Neural-network predictions for real and hypothetical materials (not calculations)

[ML-r2SCAN+rVV10] Mg3BeSi3B28 [No. 139]: hole mass = 0.91 m_e
[ML-r2SCAN meta-GGA] RbNa2Al6O10Br [No. 62]: hole mass = 8.2 m_e
[ML-r2SCAN+rVV10] KLaRuO4 [P-1]: hole mass = 7.9 m_e
[ML-r2SCAN+rVV10] TcCl4 [No. 61]: hole mass = 14.0 m_e
[ML-r2SCAN+rVV10] RbTaW6S14 [P-6]: hole mass = 1.60 m_e
[ML-r2SCAN+U] Sr3Al2O6 [No. 139]: hole mass = 1.22 m_e
[ML-r2SCAN meta-GGA] Ag10Mn2Sb4S13 [No. 121]: hole mass = 2.05 m_e
[ML-r2SCAN meta-GGA] Na2SnS2 [No. 6]: hole mass = 0.78 m_e
[ML-r2SCAN meta-GGA] AgGaZrSe3 [No. 63]: hole mass = 0.40 m_e
[ML-r2SCAN meta-GGA] ordered K1.2Rb0.8Se0.5S0.5 [No. 87]: hole mass = 7.9 m_e
[ML-r2SCAN+rVV10] C15H14ClCuN3O6 [No. 2]: hole mass = 16.9 m_e
[ML-r2SCAN+rVV10] Cs8As2O [No. 71]: hole mass = 1.90 m_e
[ML-r2SCAN+rVV10] MgGaAlTe3Se [No. 1]: hole mass = 0.77 m_e
[ML-r2SCAN+U] Y2NiSiO6 [No. 122]: hole mass = 6.1 m_e
[ML-r2SCAN+U+rVV10] Tl2Co(C2O4)2·6H2O [No. 14]: hole mass = 14.0 m_e
[ML-r2SCAN+rVV10] Rb3Sr2UTe6 [No. 12]: hole mass = 3.6 m_e
[ML-r2SCAN+rVV10] Na2SrI2Br2 [No. 12]: hole mass = 1.93 m_e
[ML-r2SCAN+rVV10] Na2Pt3Sb2O12 [P-1]: hole mass = 3.9 m_e
[ML-r2SCAN+rVV10] Fr2NiCl4 [No. 139]: hole mass = 4.2 m_e
[ML-r2SCAN+rVV10] Zn2OSe [No. 33]: hole mass = 1.05 m_e
[ML-r2SCAN meta-GGA] YCuAg2P4O12 [No. 2]: hole mass = 14.8 m_e
[ML-r2SCAN meta-GGA] Ga2AlO4 [No. 2]: hole mass = 1.72 m_e
[ML-r2SCAN meta-GGA] SrCu2Se2 [Pnma]: hole mass = 0.66 m_e
[ML-r2SCAN+U] Mo(S2O5)(SO4) [No. 9]: hole mass = 12.2 m_e
[ML-r2SCAN+rVV10] C14H8Cl5O3PS [No. 2]: hole mass = 9.5 m_e
[ML-r2SCAN+rVV10] Cs3Sr2CuCl9 [No. 164]: hole mass = 5.4 m_e
[ML-r2SCAN+U] CrWMoO6 [P-31c]: hole mass = 2.91 m_e
[ML-r2SCAN+rVV10, without spin-orbit coupling, averaged at 300 K, over all directions] Rb2AgYF6 [No. 225]: mean hole effective mass mh* = 3.11 m_e
[ML-r2SCAN+U] CuScTi12O26 [No. 12]: hole mass = 16.3 m_e
[ML-r2SCAN meta-GGA] DyBi3O6 [No. 148]: hole mass = 2.68 m_e
[ML-r2SCAN+U] Sr4TiCrFeO9 [No. 1]: hole mass = 4.1 m_e
[ML-r2SCAN+U+rVV10] Cs14Ba2Bi7WBr28F22 [P21/c]: hole mass = 14.1 m_e